A fitted model's guesses for possibly hypothetical materials.

With ML-r2SCAN+U, we obtain for Mg₉Mn₂O₁₆SeY₂ [Cmmm] (evaluated at temperature T = 300 K) a median group velocity of heat-carrying phonons of 4.00 km/s. With ML-r2SCAN meta-GGA, we obtain for rocksalt holmium nitride (evaluated at temperature T = 300 K) a median group velocity of heat-carrying phonons of 2.84 km/s. With ML-r2SCAN meta-GGA, we obtain for the sodium palladium oxide Na₂Pd₆O₁₃ [P2₁/c] (evaluated at temperature T = 300 K) a median group velocity of heat-carrying phonons of 2.86 km/s. Calculations on ammonium bromide [P4/nmm] (evaluated at temperature T = 300 K) with ML-r2SCAN+rVV10 yield a median group velocity of heat-carrying phonons of 2.16 km/s. Calculations on Rb3AlS3 [C2/m] (at 300 K) with ML-r2SCAN meta-GGA yield a median group velocity of heat-carrying phonons of 1.72 km/s. With ML-r2SCAN meta-GGA, we obtain for the zinc platinum titanium oxide Zn₄PtTi₂O₁₀ [Cmce] (evaluated at temperature T = 300 K) a median group velocity of heat-carrying phonons of 3.07 km/s. Calculations on AgCuY2O4 [P-6m2] (at 300 K) with ML-r2SCAN meta-GGA yield a median group velocity of heat-carrying phonons of 3.10 km/s. Calculations on the manganese oxide Mn₁₅O₁₆ [Cmmm] (evaluated at temperature T = 300 K) with ML-r2SCAN+U yield a median group velocity of heat-carrying phonons of 3.36 km/s.